Estimates, from a fitted model

compound | ML-estimated modulus of elasticity [GPa]
KN 29
Zr0.82Nb0.18C 430
CClOF 10
Ti4HfC4O 410
Mg2Nb3In2As3P 130
LiCd2InGe2 74
CeTa2O7 210
EuFeN2 160
HoI2 [Fm-3m] 28
Al0.8Co6.32W0.8272Ho0.0528 250
Ti0.4V0.6C 480
Hf0.64Zr0.36B2 535
EuFe2As1.2P0.8 110
TbTi0.6Mn5.4Cd6 110
Gd1.69Si2Cd1.31 130
orthorhombic VBr3S [Pnma] 18